Estimated by a model fitted to DFT

{"formula": "beta-Si3N4", "sg": "P63/m", "case": "Ge_Si-Zr_Si complex", "xc": "surrogate HSE06", "binding energy (positive if they attract) (between neutral defects) [eV]": -0.05}
{"formula": "wurtzite ZnO", "case": "complex of a C_Zn substitution and substitutional Hf on the Zn sublattice", "xc": "ML-estimated HSE06", "remark": "shallow levels aren't counted", "position of the +4/+2 level above the VBM [eV]": 1.32}
{"formula": "GeO2", "sg": "P42/mnm", "case": "C migration by the interstitial mechanism, rutile, charge +2", "xc": "ML-r2SCAN", "migration enthalpy [eV]": 1.55}
{"formula": "zinc-blende GaAs", "case": "W occupying one Ga site paired with the In_Ga substitutional defect at nearest-neighbour distance", "xc": "ML-predicted HSE06", "binding energy (positive if they attract) (In_Ga(0) + W_Ga(-1) → In_Ga–W_Ga(-1)) [eV]": 0.02}
{"formula": "3C-SiC", "case": "tin in place of one carbon atom beside beryllium in place of one silicon atom", "xc": "ML-predicted HSE06", "remark": "shallow levels aren't counted", "CBM-referenced depth of ε(+3/+2) [eV]": 2.21}
{"formula": "zinc-blende SiGe", "case": "Li on Ge's site next to Sn on Ge's site, an ordered alloy", "xc": "ML-HSE06", "fixed-charge binding energy (q = 0) [eV]": 0.31}
{"formula": "bixbyite In2O3", "case": "substitutional Ca on the In site next to the Zr-on-In substitution", "xc": "ML-HSE06", "complex binding energy for total charge 0 [eV]": 0.54}
{"formula": "HfZrO4", "sg": "Pc", "case": "cadmium substituting for hafnium next to a sulfur atom occupying an oxygen site, an ordered alloy", "xc": "ML-predicted HSE06", "charge-neutral pair binding energy [eV]": 3.75}
{"formula": "InGaZnO4", "sg": "P2/m", "case": "Mg-on-Zn substitution and Mn substituting for Zn side by side, an ordered alloy", "xc": "estimated HSE06", "binding energy (positive if they attract) (Mg_Zn(0) + Mn_Zn(+3) → Mg_Zn–Mn_Zn(+3)) [eV]": -0.05}
{"formula": "monoclinic ZrO2", "case": "Zr vacancy beside a vacant O site", "xc": "ML-predicted HSE06", "remark": "shallow levels aren't counted", "-2/-3 level relative to the VBM [eV]": 4.97}
{"formula": "HfO2", "sg": "Pca21", "case": "nearest-neighbour pair of one As atom in place of a host Hf atom and one Si atom in place of a host Hf atom", "xc": "ML-estimated HSE06", "binding energy evaluated at the host's own trapped hole's level [eV]": 0.57}
{"formula": "zinc-blende InP", "case": "As-on-In substitution with an extra Cl atom between lattice sites as its nearest neighbour", "xc": "surrogate HSE06", "remark": "shallow levels aren't counted", "(+3/+1) level measured from the valence band maximum [eV]": 0.03}
{"formula": "wurtzite AlN", "case": "complex of substitutional Be on the Al sublattice and a N atom at an interstitial site", "xc": "ML-HSE06", "binding energy with pair and constituents neutral [eV]": 2.89}
{"formula": "zinc-blende GaP", "case": "Ti occupying one Ga site with Hf substituting for Ga as its nearest neighbour", "xc": "estimated HSE06", "remark": "shallow levels aren't counted", "(+2/+1) level measured from the valence band maximum [eV]": 0.63}
{"formula": "monoclinic Ga2O3", "case": "substitutional Cd on the Ga site as a nearest neighbour of a single Zn atom replacing Ga", "xc": "ML-predicted HSE06", "remark": "shallow levels aren't counted", "energy of the +2/+1 transition above the valence band top [eV]": 0.31}
{"formula": "rutile SnO2", "sg": "P42/mnm", "case": "complex of Si replacing a Sn atom and a vacant Sn site", "xc": "ML-estimated HSE06", "fixed-charge binding energy (q = -3) [eV]": 0.98}
{"formula": "zinc-blende ZnS", "sg": "F-43m", "case": "Ca on Zn's site next to Te on S's site", "xc": "ML-HSE06", "fixed-charge binding energy (q = 0) [eV]": -0.03}
{"formula": "diamond cubic Si", "case": "Hf at a site normally held by Si in the first coordination shell of N at a site normally held by Si", "xc": "estimated HSE06", "remark": "shallow levels aren't counted", "0/-1 thermodynamic level (from VBM) [eV]": 0.73}
{"formula": "anatase TiO2", "case": "vacancy of O next to interstitial Na", "xc": "surrogate HSE06", "Fermi-level-dependent binding energy at the conduction band's bottom [eV]": -0.14}
{"formula": "ZrSiO4", "sg": "I41/amd", "case": "interstitial Cr next to interstitial H", "xc": "ML-estimated HSE06", "binding energy for all-neutral constituents [eV]": 2.4}
{"formula": "α-quartz SiO2", "case": "B on Si's site next to Y on Si's site", "xc": "surrogate HSE06", "binding energy of the neutral pair [eV]": 1.8}
{"formula": "MgO", "sg": "Fm-3m", "case": "Ga_Mg-Mn_i pair", "xc": "ML-predicted HSE06", "pair binding energy for a Fermi level at the valence band's top [eV]": -1.36}
{"formula": "rhombohedral LaAlO3", "sg": "R-3c", "case": "complex of a Ca_La substitution and an extra, interstitial K atom", "xc": "estimated HSE06", "remark": "shallow levels aren't counted", "ε(+1/0) measured down from the conduction band edge [eV]": 5.16}
{"formula": "2H-MoS2", "sg": "P63/mmc", "case": "Lu occupying one Mo site with La substituting for Mo as its nearest neighbour", "xc": "ML-HSE06", "remark": "shallow levels aren't counted", "+1/0 charge-state transition energy above the VBM [eV]": 0.02}